These calculated values have been blurred a little, so none is exact

The Se-Te pair (Se_{Si}–Te_{Si}) in Si was studied in approximate HSE06 hybrid DFT, where its (+2/+1) double donor level below the conduction band equals 0.69 eV. The Mg-S pair (Mg_{Si}–S_{O}) in α-quartz O2Si was studied in approximate HSE06 hybrid DFT, where its (−1/−2) double acceptor level below the conduction band equals 3.13 eV. Within approximate HSE06 hybrid DFT, the C-S pair (C_{B}–S_{N}) in BN (F-43m) (remark: C_B–S_N can rearrange into a lower defect) is found to have a (+2/+1) double donor level below the conduction band of 1.97 eV. The P-vacancy pair (P_{Si}–V_{Hf}) in zircon-type HfO4Si was studied in approximate HSE06 hybrid DFT (remark: P_Si–v_Hf can rearrange into a lower defect), where its (−1/−3) transition level below the conduction band equals 5.65 eV.